Values estimated by a neural network for possibly hypothetical materials (not simulated directly)

According to ML-r2SCAN+rVV10, CdCu2GeTeSe2S in Fmm2 (at 300 K) has an anharmonic phonon line width in % of frequency (heat-capacity-weighted average) of 2.99.
According to ML-DFT (r2SCAN), MnReF6 in C2 (at 300 K) has an anharmonic phonon line width in % of frequency (heat-capacity-weighted average) of 4.92.
At the ML-DFT (r2SCAN) level, CaVF7 in P2_1/m (at 300 K) shows an anharmonic phonon line width in % of frequency (heat-capacity-weighted average) of 6.85.
At the ML-r2SCAN+rVV10 level, ordered Mg0.4Cd0.6Te0.2S0.8 in Cmc2_1 (at 300 K) shows an anharmonic phonon line width in % of frequency (heat-capacity-weighted average) of 1.64.
According to ML-DFT (r2SCAN), Zn3TeSe2 in Imm2 (at 300 K) has an anharmonic phonon line width in % of frequency (heat-capacity-weighted average) of 1.12.
According to ML-DFT (r2SCAN), RbSrAuTe in P4/mmm (at 300 K) has an anharmonic phonon line width in % of frequency (heat-capacity-weighted average) of 5.10.
According to ML-r2SCAN+rVV10, MgCdSe2 in P-4m2 (at 300 K) has an anharmonic phonon line width in % of frequency (heat-capacity-weighted average) of 1.23.
At the ML-DFT (r2SCAN) level, Cu3(PO4)2 in P-1 (at 300 K) shows an anharmonic phonon line width in % of frequency (heat-capacity-weighted average) of 1.86.
At the ML-r2SCAN+rVV10 level, Sr4TlGaAs2Se10 in I4/mmm (at 300 K) shows an anharmonic phonon line width in % of frequency (heat-capacity-weighted average) of 6.59.
According to ML-DFT (r2SCAN), CaAuCl5 in P-1 (at 300 K) has an anharmonic phonon line width in % of frequency (heat-capacity-weighted average) of 5.39.
According to ML-r2SCAN+U, Sr3Zr2TiO9 in C2/m (at 300 K) has an anharmonic phonon line width in % of frequency (heat-capacity-weighted average) of 5.21.
At the ML-DFT (r2SCAN) level, InAs3O9 in Cc (at 300 K) shows an anharmonic phonon line width in % of frequency (heat-capacity-weighted average) of 2.95.
At the ML-r2SCAN+U level, AgNi2IO6 in R3 (at 300 K) shows an anharmonic phonon line width in % of frequency (heat-capacity-weighted average) of 2.22.
According to ML-DFT (r2SCAN), Sb2O3 in R-3 (at 300 K) has an anharmonic phonon line width in % of frequency (heat-capacity-weighted average) of 2.23.
At the ML-DFT (r2SCAN) level, YBi2O4I in P4/mmm (at 300 K) shows an anharmonic phonon line width in % of frequency (heat-capacity-weighted average) of 2.75.
According to ML-DFT (r2SCAN), Ca3TeO6 (tricalcium tellurate) in R-3 (at 300 K) has an anharmonic phonon line width in % of frequency (heat-capacity-weighted average) of 1.38.